Machine-learning estimates, not calculations

estimated r2SCAN+rVV10 predicts that the orthorhombic PtSi(101)/CsCl-type YAg(110) interface has a work of separation of 2.9 J/m^2. estimated r2SCAN+rVV10 predicts that the CuAu(101)–LiYF4(101) interface (remark: this method failed a lab check: a work of adhesion's change between two substrates) has a work of separation of 0.5 J/m^2. estimated r2SCAN+rVV10 predicts that I41/a SrWO4(112) on Cmcm La3TaO7(110) has a work of separation of 1.3 J/m^2. estimated r2SCAN+rVV10 predicts that the half-Heusler ZrCoBi(110)/cubic CsH(100) interface has a work of separation of 0.7 J/m^2.